- Ir1 Se6 Ti2 (space group C2/m): ML-r2SCAN+rVV10 density 6.4 g/cm³
- Fe5CoSSi (space group Pmm2): ML-DFT-r2SCAN largest atomic moment 2.8 μB